A fitted model's guesses for known or invented materials.

According to ML-r2SCAN+rVV10, amorphous Na-Se-Zn (16 at.% Se and 8 at.% Zn, balance Na) (remark: a learned potential made the glass) has a formation energy per atom (E<sub>form</sub>) of -0.45 eV/atom.
According to ML-r2SCAN+rVV10, amorphous Ge-Te-Sb-Se (23 at.% Te, 19 at.% Sb and 17 at.% Se, balance Ge) (remark: a learned potential made the glass) has a formation energy per atom (E<sub>form</sub>) of 0.03 eV/atom.
According to ML-r2SCAN+rVV10, amorphous tantalum titanium hafnium aluminum oxide (Ti/(Ta+Ti+Hf+Al) = 0.2, Hf/(Ta+Ti+Hf+Al) = 0.12, Al/(Ta+Ti+Hf+Al) = 0.08) (remark: a learned potential made the glass) has a formation energy per atom (E<sub>form</sub>) of -3.17 eV/atom.
According to ML-r2SCAN+rVV10, amorphous As-Te-Sb-S (30 at.% Te, 14 at.% Sb and 9 at.% S, balance As) (remark: a learned potential made the glass) has a formation energy per atom (E<sub>form</sub>) of 0.07 eV/atom.
At the ML-r2SCAN+rVV10 level, amorphous Sb18Zr9Se73 (remark: a learned potential made the glass) shows a formation energy per atom (E<sub>form</sub>) of -0.29 eV/atom.
At the ML-r2SCAN level, amorphous B-Zr-Nb (40 at.% Zr and 5 at.% Nb, balance B) (remark: a learned potential made the glass) shows a formation energy per atom (E<sub>form</sub>) of -0.50 eV/atom.
According to ML-r2SCAN+rVV10, amorphous Ta75Si25 oxide (remark: a learned potential made the glass) has a formation energy per atom (E<sub>form</sub>) of -3.00 eV/atom.
At the ML-r2SCAN+rVV10 level, amorphous As-Se-Al (40 at.% Se and 17 at.% Al, balance As) (remark: a learned potential made the glass) shows a formation energy per atom (E<sub>form</sub>) of -0.31 eV/atom.